Machine-learning estimates, not calculations

{"compound": "2H-WSe2", "space_group": "P63/mmc", "system": "Na_i defect next to Mo at a site normally held by W", "method": "ML-HSE06", "defect-pair binding energy for Mo_W(0) + Na_i(+1) → Mo_W–Na_i(+1) [eV]": -0.09}
{"compound": "diamond cubic Si", "system": "Ba_Si-F_i pair", "method": "ML-predicted HSE06", "binding energy (attraction positive) for Ba_Si(0) + F_i(+1) → Ba_Si–F_i(+1) [eV]": 1.49}
{"compound": "rutile TiO2", "system": "Nb_Ti-C_i complex", "method": "ML-estimated HSE06", "remark": "shallow levels aren't counted", "ε(+5/+3) above the valence band maximum [eV]": 2.18}
{"compound": "zinc-blende SiGe", "space_group": "F-43m", "system": "complex of Bi replacing a Si atom and an O atom at an interstitial site, an ordered alloy", "method": "estimated HSE06", "energy gain upon Bi_Si(-1) + O_i(0) → Bi_Si–O_i(-1) [eV]": 0.06}
{"compound": "cubic diamond (C)", "system": "Au_C-N_C complex", "method": "estimated HSE06", "remark": "shallow levels aren't counted", "E(+1/0) − E_VBM [eV]": 0.88}
{"compound": "α-quartz SiO2", "system": "extra, interstitial Na atom beside a Fe atom occupying a Si site", "method": "estimated HSE06", "complex binding energy for total charge 0 [eV]": 1.26}
{"compound": "crystalline InGaZnO4, with Ga and Zn ordered in rows", "system": "O occupying one In site and substitutional La on the In site side by side", "method": "ML-estimated HSE06", "fixed-charge binding energy for La_In(0) + O_In(+1) → La_In–O_In(+1) [eV]": 0.67}
{"compound": "zinc-blende ZnS", "system": "In_Zn-O_i pair", "method": "surrogate HSE06", "pair binding energy for a Fermi level at the conduction band's bottom [eV]": 0.97}
{"compound": "wurtzite BeO", "system": "N on the O site next to Si replacing a Be atom", "method": "estimated HSE06", "remark": "shallow levels aren't counted", "transition level above valence band (-1/-3) [eV]": 8.92}
{"compound": "4H-SiC", "system": "0 state of Zn on C moving with a neighbouring V_C", "method": "ML-r2SCAN", "rate-limiting migration barrier [eV]": 4.65}
{"compound": "rutile SnO2", "space_group": "P42/mnm", "system": "nearest-neighbor pair of lutetium replacing a tin atom and a potassium atom occupying a tin site", "method": "ML-HSE06", "binding energy (positive if they attract) (K_Sn(-2) + Lu_Sn(-1) → K_Sn–Lu_Sn(-3)) [eV]": -0.14}
{"compound": "zinc-blende InP", "system": "complex of silver at an indium site and oxygen at a phosphorus site", "method": "estimated HSE06", "remark": "shallow levels aren't counted", "transition level above valence band (0/-1) [eV]": 0.26}
{"compound": "bixbyite Y2O3", "system": "single Ta atom replacing Y and Se on the O sublattice on neighbouring sites", "method": "ML-estimated HSE06", "binding energy (positive if they attract) (Se_O(0) + Ta_Y(-1) → Se_O–Ta_Y(-1)) [eV]": 1.06}
{"compound": "YOF", "space_group": "R-3m", "system": "Zr migration by the vacancy mechanism, rhombohedral, on Y's site, paired with a vacancy of Y, charge -2", "method": "ML-estimated r2SCAN", "kinetic barrier to long-range diffusion [eV]": 3.33}
{"compound": "hexagonal GaN", "system": "Ca_Ga-Nb_Ga pair", "method": "estimated HSE06", "binding energy (attraction positive) for Ca_Ga(-1) + Nb_Ga(+2) → Ca_Ga–Nb_Ga(+1) [eV]": 1.23}
{"compound": "monoclinic HfO2", "space_group": "P21/c", "system": "Ba on Hf's site next to a vacancy of Hf", "method": "ML-predicted HSE06", "remark": "shallow levels aren't counted", "thermodynamic -4/-6 level above the valence band [eV]": 3.08}
{"compound": "BAs", "system": "vacancy-assisted Be on B sites (with V_B), q = +2, zinc-blende", "method": "estimated r2SCAN", "migration enthalpy [eV]": 3.04}
{"compound": "wurtzite ZnO", "system": "Mo_Zn substitution paired with Si substituting for Zn", "method": "surrogate HSE06", "remark": "shallow levels aren't counted", "+4/+3 ionization level above the VBM [eV]": 0.98}
{"compound": "2H-AlN", "system": "complex of Ga substituting for N and Se in place of one N atom", "method": "ML-predicted HSE06", "binding energy (positive if they attract) (Ga_N(+3) + Se_N(+1) → Ga_N–Se_N(+4)) [eV]": -0.8}
{"compound": "cuprite Cu2O", "system": "Sn on the Cu site next to W substituting for Cu", "method": "ML-HSE06", "remark": "shallow levels aren't counted", "energy of the +1/0 transition below the conduction band bottom [eV]": 0.87}
{"compound": "β-Si3N4", "system": "lutetium on the silicon site paired with a Zr_Si substitution", "method": "ML-HSE06", "binding energy associated with Lu_Si(-1) + Zr_Si(0) → Lu_Si–Zr_Si(-1) [eV]": 0.02}
{"compound": "baddeleyite (ZrO2)", "system": "complex of a Zr_O substitution and a Cu_i interstitial", "method": "ML-HSE06", "remark": "shallow levels aren't counted", "position of the +5/+3 level above the VBM [eV]": 2.87}
{"compound": "Sc2O3", "space_group": "Ia-3", "system": "Be migration by the vacancy mechanism, bixbyite, on Sc's site, paired with a vacancy of Sc, charge -4", "method": "estimated r2SCAN", "kinetic barrier to long-range diffusion [eV]": 1.93}
{"compound": "zinc-blende ZnTe", "system": "interstitial Cu atom with a single Te vacancy as its nearest neighbour", "method": "ML-HSE06", "binding energy for E_F pinned at the valence band's top [eV]": -0.34}
{"compound": "h-BN", "system": "vacant B site immediately neighbouring the Y-on-B substitution", "method": "surrogate HSE06", "reaction energy gain for Y_B(0) + v_B(-3) → Y_B–v_B(-3) [eV]": 2.46}
{"compound": "Hf0.5Zr0.5O2 in hafnia's polar orthorhombic form, with Hf and Zr in alternate (001) planes", "system": "Ge on the Zr sublattice directly beside the Sc_Hf substitutional defect", "method": "surrogate HSE06", "binding energy of the complex formed via Ge_Zr(+1) + Sc_Hf(0) → Ge_Zr–Sc_Hf(+1) [eV]": 0.29}
{"compound": "CuAu-type InGaAs2", "system": "Mo_In substitution paired with an O atom occupying an As site, an ordered alloy", "method": "surrogate HSE06", "binding energy (attraction positive) for Mo_In(0) + O_As(+1) → Mo_In–O_As(+1) [eV]": 0.33}
{"compound": "tetragonal SrTiO3", "system": "Hf_Ti-Mg_Ti complex", "method": "ML-estimated HSE06", "binding energy (positive if they attract) (Hf_Ti(0) + Mg_Ti(0) → Hf_Ti–Mg_Ti(0)) [eV]": 0.03}
{"compound": "diamond-cubic Ge", "system": "Zn on Ge's site next to a vacancy of Ge", "method": "estimated HSE06", "defect-pair binding energy for Zn_Ge(-2) + v_Ge(0) + h⁺ → Zn_Ge–v_Ge(-1) [eV]": 1.28}
{"compound": "alpha-Al2O3", "space_group": "R-3c", "system": "C_O substitution paired with an I atom occupying an O site", "method": "surrogate HSE06", "binding energy (attraction positive) for C_O(+3) + I_O(+1) → C_O–I_O(+4) [eV]": 0.1}
{"compound": "sphalerite-type cadmium telluride", "system": "complex of a substitutional Ge impurity at the Cd site and vanadium at an interstitial site", "method": "surrogate HSE06", "binding energy ((Ge_Cd-vanadium_i)^+1 from Ge_Cd^0 + vanadium_i^+1, isolated defects minus complex) [eV]": 0.61}
{"compound": "zinc-blende AlAs", "space_group": "F-43m", "system": "B on Al's site next to a vacancy of Al", "method": "ML-HSE06", "remark": "shallow levels aren't counted", "ε(-1/-2) above the valence band maximum [eV]": 1.05}